Estimates, from a fitted model

For each compound: ML-estimated longitudinal sound velocity [km/s]; ML-estimated enthalpy of formation [eV/atom]; ML-estimated highest phonon frequency [cm⁻¹]
FeHfMo = 4.80 -0.20 300
iron(III) sulfide = 5.1 -0.54 410
Li2Y3Sn2 = 4.61 -0.67 340
CCoV$_{2}$ = 7.3 -0.38 670
HoV2Si2 = 6.2 -0.67 430
Hf$_{2}$AlC$_{0.53}$N$_{0.47}$ = 5.4 -0.97 630
La$_{2}$Mg$_{3}$ = 3.97 -0.15 220
Hf$_{9}$Hg$_{2}$Sn$_{3}$Te$_{16}$Zn$_{2}$ = 3.23 -0.74 190
garnet-type Cr$_{2}$Ge$_{3}$O$_{12}$Sr$_{3}$ = 6.6 -2.60 820
CuSTi$_{2}$ = 6.3 -0.83 390
Na2.89Ag0.11SbSe4 = 2.80 -0.80 250
B$_{5}$CaCo$_{2}$Nb$_{2}$O$_{16}$ = 7.5 -2.61 1300
Br$_{3}$K$_{2}$Li = 3.14 -1.98 200
NaLuO0.4S1.6 = 4.48 -2.27 380
Si$_{2.04}$Bi$_{9.96}$Pd$_{4}$ = 2.83 -0.22 260
In3Al5O12 = 7.9 -2.85 780
Co3S = 5.6 -0.20 410
CuIn$_{3}$P$_{2}$Rh$_{2}$ = 4.78 -0.44 340
CaAs$_{1.76}$Fe$_{2}$P$_{0.24}$ = 4.46 -0.62 320
CoO$_{4}$V = 6.4 -1.88 920
DyLa$_{2}$Sn$_{2}$ = 3.75 -0.81 160
Zr$_{0.93}$Fe$_{0.07}$O$_{1.9091}$ = 7.3 -3.66 740
Re$_{3}$Ge$_{6.79}$Ga$_{0.21}$ = 5.3 -0.04 280
CoPtTi = 5.0 -0.64 290
Rb$_{0.31}$Te$_{2}$Cu$_{0.69}$In = 2.93 -0.47 190
Ti2AlB = 8.2 -0.60 660